Estimates, from a fitted model

# ML-estimated modulus of compression [GPa]; ML-estimated formation energy [eV/atom]
Co0.16Si2.84O4: 62, -2.70
Si15Cr85: 164, -0.14
CeMn6Sn6: 63, -0.22
Mn4Bi3SeI3O10: 54, -1.42
VCo: 199, -0.18
Cd3BP3: 59, -0.13
Pm2Zn: 43.4, -0.25
HoTaTe4: 35.4, -0.84